HfAl3 on Si(110), with segregated Au | ML-r2SCAN meta-GGA | interface energy: 0.92 J/m²
diamond (110) contacted by RuB$_2$ | ML-r2SCAN meta-GGA | interface energy: 4.22 J/m²
Ti5Sn3 on Ge(111) | ML-r2SCAN meta-GGA | interface energy: 0.04 J/m²
V2Ga5 on InAlAs2(001) | ML-r2SCAN meta-GGA | interface energy: 1.01 J/m²
BP (110) contacted by Gd | ML-r2SCAN meta-GGA | interface energy: -1.92 J/m²
BAs (110) contacted by V$_2$AlC | ML-r2SCAN meta-GGA | interface energy: 0.86 J/m²
TaSi2 on GaN(10-10) | ML-r2SCAN meta-GGA | interface energy: 1.91 J/m²
H-terminated diamond (100) contacted by VPt$_3$ | ML-r2SCAN meta-GGA | interface energy: 2.07 J/m²
Si (100) contacted by HfRh$_3$, with interfacial Te | ML-r2SCAN meta-GGA | interface energy: -0.55 J/m²
Zr3In on AlGaN2(0001) | ML-r2SCAN meta-GGA | interface energy: -1.33 J/m²
6H-SiC (0001) contacted by Nb$_6$C$_5$ | ML-r2SCAN meta-GGA | interface energy: 1.58 J/m²
β-Ga$_2$O$_3$ (100) contacted by Y$_2$In | ML-r2SCAN meta-GGA | interface energy: -5.82 J/m²
diamond (100) contacted by RhGe | ML-r2SCAN meta-GGA | interface energy: 4.25 J/m²
SiGe (100) contacted by Ca$_2$In | ML-r2SCAN meta-GGA | interface energy: -0.26 J/m²
VNi2Ga on AlN(10-10) | ML-r2SCAN meta-GGA | interface energy: 2.16 J/m²
Si (100) contacted by TiPt$_3$, with interfacial P | ML-r2SCAN meta-GGA | interface energy: 0.05 J/m²